# Approximate values from a learned model for materials that may not exist (not first-principles results)

Calculations on a F_i center in SnOF2 (Pca21) with ML-r2SCAN+rVV10 with HSE06 band edges (remark: further charges may be stable) yield a transition level above valence band (0/-1) of 2.08 eV.